compound & space group & system & method & remark & (+/0) thermodynamic transition level above the valence band edge [eV] \\
\hline
WO$_{3}$ & Pbcn & Cu in an interstitial position (Cu$_\text{i}$) & ML-HSE & further charges may be stable & 2.9 \\
ZnNaKS$_{2}$ & C2/c & S on the Na site (S$_\text{Na}$) & ML-r²SCAN+rVV10 with HSE06 band edges & further charges may be stable & 1.0 \\
ordered Zn$_{0.5}$Mg$_{0.5}$S & Pna2$_{1}$ & Mg self-interstitial (Mg$_\text{i}$) & ML-r²SCAN+rVV10 with HSE06 band edges & further charges may be stable & 3.4 \\
Ti$_{4}$Ge$_{3}$O$_{14}$ & P$\bar{1}$ & Ge self-interstitial (Ge$_\text{i}$) & ML-DD-RSH-CAM & further charges may be stable & 4.4 \\
HoLi$_{3}$As$_{2}$ & P$\bar{3}$m1 & N replacing As (N$_\text{As}$) & ML-r²SCAN with HSE06 band edges & further charges may be stable; 4f levels left out & 0.0 \\
gamma-orthorhombic B & - & Be substitutional (Be$_\text{B}$) & ML-r²SCAN with HSE06 band edges & further charges may be stable & 0.7 \\
half-Heusler BiCoZr & - & Co monovacancy (V$_\text{Co}$) & ML-r²SCAN with HSE06 band edges & further charges may be stable & 1.1 \\
Ag2HgSiS4 & I-42m & Al on Si's site & ML-r²SCAN with HSE06 band edges & further charges may be stable & 0.1 \\
ordered CdTe$_{0.25}$Se$_{0.75}$ & Pmm2 & Li in an interstitial position (Li$_\text{i}$) & ML-HSE & further charges may be stable & 1.3 \\
SrIn4Cu6Ge2S11 & Pm & Ge on Cu's site & ML-r²SCAN with HSE06 band edges & further charges may be stable & 1.3 \\
rock-salt CdSe & - & Er replacing Cd (Er$_\text{Cd}$) & ML-r²SCAN with HSE06 band edges & further charges may be stable; 4f levels left out & 0.7 \\
Bi2Se3 & R-3m & interstitial H & ML-HSE & further charges may be stable & 0.8 \\
GeC & R3m & N on C's site & ML-r²SCAN with HSE06 band edges & further charges may be stable & 2.5 \\
ZnGeSb2 & Pna21 & W on Sb's site & ML-r²SCAN+rVV10 with HSE06 band edges & further charges may be stable & 0.0 \\
BaSi$_{7}$N$_{10}$ & Pc & N on the Si site (N$_\text{Si}$) & ML-HSE & further charges may be stable & 1.2 \\
Sc3O4Cl & Cmcm & Cl on O's site & ML-HSE & further charges may be stable & 5.0 \\
GeIrSe & P21 & F on Se's site & ML-HSE & further charges may be stable & 0.5 \\
PH$_{4}$KF$_{2}$ & Pnma & K self-interstitial (K$_\text{i}$) & ML-HSE & further charges may be stable & 7.0 \\
NaB3H8 & Pmn21 & Cr on Na's site & ML-r²SCAN with HSE06 band edges & further charges may be stable & 4.2 \\
MoErO$_{4}$Br & C2/m & Br monovacancy (V$_\text{Br}$) & ML-HSE & further charges may be stable; 4f levels left out & 2.0 \\
CsK$_{2}$HoSb$_{2}$O$_{8}$ & P$\bar{3}$m1 & O monovacancy (V$_\text{O}$) & ML-DD-RSH-CAM & further charges may be stable; 4f levels left out & 3.8 \\
Mg3Te2S & Cc & Cl on Te's site & ML-HSE & further charges may be stable & 3.1 \\
ordered MgSe$_{0.75}$S$_{0.25}$ & Pmn2$_{1}$ & F replacing Se (F$_\text{Se}$) & ML-r²SCAN+rVV10 with HSE06 band edges & further charges may be stable & 3.1 \\
ScAlO3 & Pnma & Fe on Sc's site & ML-DD-RSH-CAM & further charges may be stable & 1.2 \\
Y2WO6 & P212121 & interstitial H & ML-HSE & further charges may be stable & 4.0 \\
Ge & P6$_{3}$/mmc & Sb substitutional (Sb$_\text{Ge}$) & ML-r²SCAN with HSE06 band edges & further charges may be stable & 0.5 \\
Li$_{3}$BS$_{3}$ & Pnma & Ce replacing Li (Ce$_\text{Li}$) & ML-HSE & further charges may be stable & 3.0 \\
ordered Mg$_{0.2}$Hg$_{0.8}$S & R3m & S on the Hg site (S$_\text{Hg}$) & ML-r²SCAN+rVV10 with HSE06 band edges & further charges may be stable & 0.5 \\
C$_{22}$H$_{18}$N$_{4}$O$_{4}$ & P$\bar{1}$ & F replacing O (F$_\text{O}$) & ML-HSE & further charges may be stable & 1.4 \\
SnSc$_{2}$O$_{5}$ & P$\bar{4}$ & Li in an interstitial position (Li$_\text{i}$) & ML-HSE & further charges may be stable & 4.5 \\
CdPuO$_{8}$Te$_{2}$ & C2/m & H replacing O (H$_\text{O}$) & ML-DD-RSH-CAM & further charges may be stable & 2.3 \\
SrS$_{3}$ & P$\bar{4}$2$_{1}$m & N replacing S (N$_\text{S}$) & ML-HSE & further charges may be stable & 0.6 \\